# Learned estimates of DFT results for materials that may not exist

compound & space group & method & G [GPa] \\
\hline
orthorhombic In1 Pd5 Sr14 Zn1 & Immm & ML-DFT-r2SCAN & 11.7 \\